Surrogate-model predictions

wurtzite GaN (P63mc), Cu_i-K_i pair; ML-HSE06 (remark: shallow levels aren't counted); transition level above valence band (+3/+2) 0.09 eV
wurtzite ZnO, nearest-neighbor pair of Te substituting for O and a Cu_Zn substitution; estimated HSE06; binding energy of the complex formed via Cu_Zn(0) + Te_O(+1) → Cu_Zn–Te_O(+1) 0.95 eV
3C-SiC, O_i defect with F at a site normally held by Si as its nearest neighbour; ML-estimated HSE06 (remark: shallow levels aren't counted); transition level above valence band (+1/0) 1.65 eV
InGaZnO4 (P2/m), complex of a Sn atom occupying a Ga site and an extra, interstitial Fe atom, an ordered alloy; ML-predicted HSE06; reaction energy gain for Sn_Ga(+1) + Fe_i(+2) → Sn_Ga–Fe_i(+3) -0.9 eV
α-Al2O3, C on O's site next to Fe on Al's site; ML-estimated HSE06; neutral-state association energy 1.19 eV
ferroelectric orthorhombic HfO2, B on Hf's site next to La on Hf's site; ML-estimated HSE06 (remark: shallow levels aren't counted); ε(0/-2) above the valence band maximum 1.49 eV
NiSi (Pnma), H(i), orthorhombic; estimated r2SCAN; migration barrier 0.43 eV
bixbyite In2O3, single Co interstitial next to the Ba_In substitutional defect; estimated HSE06; E_B (neutral) 2.42 eV
rock-salt MgO, -2 state of Nb_Mg bound to a nearest-neighbour Mg vacancy; ML-predicted HSE06; migration barrier 2.84 eV
β-Si3N4, Si on the N sublattice next to interstitial Na; estimated HSE06 (remark: shallow levels aren't counted); +2/0 level, VBM-referenced 2.45 eV
cubic Y2O3 (Ia-3), Hf at an Y site next to Na at an Y site; estimated HSE06; binding energy for E_F pinned at the conduction band's bottom 0.02 eV
fluorite CeO2, Ce vacancy directly beside substitutional Hf on the Ce site; surrogate HSE06; binding energy of the complex formed via Hf_Ce(0) + v_Ce(-2) → Hf_Ce–v_Ce(-2) 0.51 eV